Estimated by a model fitted to DFT

Pbam Ca2SnO4(111) on R-3m CuCrO2(01-12); estimated r2SCAN+rVV10; work of separation W_sep: 1.4 J/m^2
In(101) (I4/mmm) on top of Ba2ZrS4(110) (I4/mmm); estimated r2SCAN+rVV10 (remark: this method failed a lab check: work of separation); work of separation W_sep: 0.5 J/m^2
P63/mmc Ti3Al(0001) on P6222 TaGe2(0001); estimated r2SCAN+rVV10; work of separation W_sep: 4.5 J/m^2
P6/mmm YCu5(0001) on Pm-3m TmTl(111); estimated r2SCAN+rVV10; work of separation W_sep: 2.6 J/m^2
VRh3(100) (Pm-3m) on top of Lu(10-10) (P6_3/mmc); estimated r2SCAN+rVV10; work of separation W_sep: 4.7 J/m^2
TiS3(001) (P2_1/m) on top of Ba3P14(010) (P2_1/c); estimated r2SCAN+rVV10; work of separation W_sep: 0.2 J/m^2
R-3m LiPb(01-12) on Fm-3m AcH2(110); estimated r2SCAN+rVV10; work of separation W_sep: 1 J/m^2
V(111) (Im-3m) on top of PdTe(10-10) (P6_3/mmc); estimated r2SCAN+rVV10; work of separation W_sep: 3.3 J/m^2
P63/mmc Co(0001) on Fm-3m Al(111); estimated r2SCAN+rVV10; work of separation W_sep: 3.6 J/m^2
P63/mmc CuS(0001) on P-6m2 MoP(10-10); estimated r2SCAN+rVV10; work of separation W_sep: 1.6 J/m^2
R-3 SbI3(01-12) on C2/m As2Te3(001); estimated r2SCAN+rVV10; work of separation W_sep: 0.2 J/m^2
LaOF(101) (P4/nmm) on top of La2O2Se(0001) (P-3m1); estimated r2SCAN+rVV10; work of separation W_sep: 1.8 J/m^2
Be(0001) on MoO2(100) (tugarinovite structure); estimated r2SCAN+rVV10 (remark: this method has passed no lab check, and failed one on pairs that react); work of separation W_sep: 2 J/m^2
TmAu(100) (Pm-3m) on top of ZnGa2S4(100) (I-4); estimated r2SCAN+rVV10 (remark: this method failed a lab check: work of separation); work of separation W_sep: 2.1 J/m^2
ZrC(100) (Fm-3m) on top of HfSi2(001) (Cmcm); estimated r2SCAN+rVV10; work of separation W_sep: 2.3 J/m^2
ZrPtGe(001) (Pnma) on top of LiPb(11-20) (R-3m); estimated r2SCAN+rVV10; work of separation W_sep: 1.9 J/m^2
P4/nmm BiOCl(001) on I-42m Cu2CdSnS4(001); estimated r2SCAN+rVV10; work of separation W_sep: 0.4 J/m^2
Mg(0001) on Ti-ended Ti2SnC(0001) (211 MAX structure); estimated r2SCAN+rVV10 (remark: this method has passed no lab check, and failed one on pairs that react); work of separation W_sep: 2.6 J/m^2
Au(111) (Fm-3m) on top of LaRh2(111) (Fd-3m); estimated r2SCAN+rVV10; work of separation W_sep: 2.8 J/m^2
Pnma LaYO3(001) on Fm-3m MgO(100); estimated r2SCAN+rVV10; work of separation W_sep: 0.9 J/m^2
I-42d AgInTe2(001) on Pm-3m RbAu(100); estimated r2SCAN+rVV10; work of separation W_sep: 0.8 J/m^2
Ti(0001) deposited on Al2SiO5(001) (andalusite structure); estimated r2SCAN+rVV10 (remark: this method failed a lab check: a work of adhesion's change between two substrates); work of separation W_sep: 2.2 J/m^2
TaRu(110) (P4/mmm) on top of TaMoN(001) (P4/nmm); estimated r2SCAN+rVV10; work of separation W_sep: 2.7 J/m^2
Zr5Al3C(10-10) (P6_3/mcm) on top of MgAs4(100) (P4_12_12); estimated r2SCAN+rVV10 (remark: this method failed a lab check: work of separation); work of separation W_sep: 2 J/m^2